# Machine-learning estimates for possibly hypothetical materials (not first-principles results)

With ML-r2SCAN+rVV10 with HSE06 band edges, we obtain for Ga2GeO5(10-1) (C2/c) contacted by HfSiS(001) (P4/nmm) (remark: this method failed a lab check) an electron barrier of 0.2 eV.
Calculations on Ba2GeSe4(100) (Ama2) contacted by LaCuO3(11-20) (R-3c) with ML-r2SCAN+rVV10 with HSE06 band edges (remark: this method failed a lab check) yield an electron barrier of 1.9 eV.
Calculations on AlGa3N4(010) (Cm) [wurtzite (11-20)] contacted by PdTe(10-10) (P63/mmc) with ML-r2SCAN+rVV10 with HSE06 band edges (remark: this method failed a lab check) yield an electron barrier of 1.8 eV.
Calculations on P63/mmc Tm(0001) on Pnma SrY2O4(001) with ML-r2SCAN+rVV10 with HSE06 band edges (remark: this method failed a lab check; 4f levels left out) yield an electron barrier of 0.7 eV.
With ML-r2SCAN+rVV10 with HSE06 band edges, we obtain for Ta3N5(001) (Cmcm) contacted by Ag3Sn(100) (Pmmn) (remark: this method failed a lab check) an electron barrier of 0.6 eV.
Calculations on CdSe(110) (F-43m) contacted by CoPt(001) (P4/mmm), fit 2 with ML-r2SCAN+rVV10 with HSE06 band edges (remark: this method failed a lab check) yield an electron barrier of -0.3 eV.
With ML-r2SCAN+rVV10 with HSE06 band edges, we obtain for P42/mnm RuO2(110) on P-4m2 InGaSb2(001) [zincblende (100)] (remark: this method failed a lab check) an electron barrier of 0.3 eV.
Calculations on Ag3AsS4(010) (Pmn21) contacted by Y2C(0001) (R-3m) with ML-r2SCAN+rVV10 with HSE06 band edges (remark: this method failed a lab check) yield an electron barrier of 0.4 eV.
Calculations on CaSnO3(010) (Pnma) contacted by Co2FeAl(100) (Fm-3m) with ML-r2SCAN+rVV10 with HSE06 band edges (remark: this method failed a lab check) yield an electron barrier of 1.1 eV.
Calculations on Rb2Te(111) (Fm-3m) contacted by Nb4O5(201) (P42/nmc) with ML-r2SCAN+rVV10 with HSE06 band edges (remark: this method failed a lab check) yield an electron barrier of 0.2 eV.
With ML-r2SCAN+rVV10 with HSE06 band edges, we obtain for Ba2HfS4(001) (I4/mmm) contacted by CuSe2(101) (Pnnm) (remark: this method failed a lab check) an electron barrier of 0.7 eV.
With ML-r2SCAN+rVV10 with HSE06 band edges, we obtain for Pnnm CuSe2(010) on C2/m CuNbO3(021) (remark: this method failed a lab check) an electron barrier of 1.0 eV.
Calculations on P63/mmc Ta3AlC2(0001) on P212121 As2O5(101) with ML-r2SCAN+rVV10 with HSE06 band edges (remark: this method failed a lab check) yield an electron barrier of 0.2 eV.
Calculations on Ge2Sb2Te5(0001) (P-3m1) contacted by ZrB2(0001) (P6/mmm) with ML-r2SCAN+rVV10 with HSE06 band edges (remark: this method failed a lab check) yield an electron barrier of -0.1 eV.
With ML-r2SCAN+rVV10 with HSE06 band edges, we obtain for Li2O(111) (Fm-3m) contacted by ZrGe2(021) (Cmcm) (remark: this method failed a lab check) an electron barrier of 4.5 eV.
With ML-r2SCAN+rVV10 with HSE06 band edges, we obtain for BN(111)B (F-43m) contacted by Ta3Al2C(100) (P4132) (remark: this method failed a lab check) an electron barrier of 3.5 eV.
With ML-r2SCAN+rVV10 with HSE06 band edges, we obtain for Im-3m Nb(100) on C2/c NdNbO4(110) (remark: this method failed a lab check; 4f levels left out) an electron barrier of 0.9 eV.
Calculations on V2Se9(110) (C2/c) contacted by Mo3Si(111) (Pm-3n) with ML-r2SCAN+rVV10 with HSE06 band edges (remark: this method failed a lab check) yield an electron barrier of 0.8 eV.
With ML-r2SCAN+rVV10 with HSE06 band edges, we obtain for CaO(100) (Fm-3m) contacted by W(110) (Im-3m) (remark: this method failed a lab check) an electron barrier of 1.8 eV.
Calculations on GaAs(110) (F-43m) contacted by Ru4Si3(001) (Pnma) with ML-r2SCAN+rVV10 with HSE06 band edges (remark: this method failed a lab check) yield an electron barrier of 0.7 eV.
Calculations on GaAs(100) (F-43m) contacted by TiN(100) (Fm-3m), fit 2 with ML-r2SCAN+rVV10 with HSE06 band edges (remark: this method failed a lab check) yield an electron barrier of 0.7 eV.
Calculations on MgGeO3(010) (C2/c) contacted by Pd(111) (Fm-3m) with ML-r2SCAN+rVV10 with HSE06 band edges (remark: this method failed a lab check) yield an electron barrier of 1.3 eV.
Calculations on I41/amd YSi2(001) on Ima2 Sr2In2O5(100) with ML-r2SCAN+rVV10 with HSE06 band edges (remark: this method failed a lab check) yield an electron barrier of 0.3 eV.
Calculations on Fm-3m Ir(100) on P4/nmm BiOCl(001) with ML-r2SCAN+rVV10 with HSE06 band edges (remark: this method failed a lab check) yield an electron barrier of -0.1 eV.